Values estimated by a neural network for known or invented materials (not first-principles results)

We ran ML-r2SCAN+rVV10 on the (011) surface plane of Ag2 I12 Na1 Tl3 (P2_1/c) and found that its ionisation energy is 6.08 eV.